# Predictions of a model fitted to DFT (not calculations)

Within ML-r²SCAN+rVV10 with HSE06 band edges, double perovskite Ca3WO6 (001) covered by hexagonal Re (10-10) (remark: this method failed a lab check) is found to have a Schottky barrier to the conduction band of 0.80 eV.
Within ML-r²SCAN+rVV10 with HSE06 band edges, monoclinic LuTaO4 (11-1) covered by tetragonal Ni3P (110) (remark: this method failed a lab check) is found to have a Schottky barrier to the conduction band of 1.89 eV.
Within ML-r²SCAN+rVV10 with HSE06 band edges, Pm-3m HoTl(110) on R-3c Ga2O3(10-11) (remark: this method failed a lab check; 4f levels left out) is found to have a Schottky barrier to the conduction band of 0.20 eV.
P63/mmc Ti2AlC(0001) on Fm-3m BaTe(100), fit 2 was studied in ML-r²SCAN+rVV10 with HSE06 band edges (remark: this method failed a lab check), where its Schottky barrier to the conduction band equals -0.05 eV.
Within ML-r²SCAN+rVV10 with HSE06 band edges, rhombohedral AlF3 (01-12) covered by cubic BaMoO3 (110) (remark: this method failed a lab check) is found to have a Schottky barrier to the conduction band of 3.19 eV.
Within ML-r²SCAN+rVV10 with HSE06 band edges, cubic LiBr (100) covered by CsCl-type LiTl (100) (remark: this method failed a lab check) is found to have a Schottky barrier to the conduction band of 1.84 eV.
trigonal CaZn2P2 (10-11) covered by cubic TiW (111) [bcc (111)] was studied in ML-r²SCAN+rVV10 with HSE06 band edges (remark: this method failed a lab check), where its Schottky barrier to the conduction band equals 0.64 eV.
Pm-3m ScAl3(100) on P212121 BaSiO3(001) was studied in ML-r²SCAN+rVV10 with HSE06 band edges (remark: this method failed a lab check), where its Schottky barrier to the conduction band equals 1.02 eV.
Within ML-r²SCAN+rVV10 with HSE06 band edges, I41/amd YSi2(101) on I4/mmm Na2HgO2(001) (remark: this method failed a lab check) is found to have a Schottky barrier to the conduction band of 0.87 eV.
Within ML-r²SCAN+rVV10 with HSE06 band edges, NaCl-type NaH (100) covered by cubic ScAl3 (100) (remark: this method failed a lab check) is found to have a Schottky barrier to the conduction band of 1.20 eV.
tetragonal SrWO4 (001) covered by CsCl-type NdZn (100) was studied in ML-r²SCAN+rVV10 with HSE06 band edges (remark: this method failed a lab check; 4f levels left out), where its Schottky barrier to the conduction band equals 0.72 eV.
Fd-3m YPt2(110) on Pnma GeS(100) was studied in ML-r²SCAN+rVV10 with HSE06 band edges (remark: this method failed a lab check), where its Schottky barrier to the conduction band equals 0.72 eV.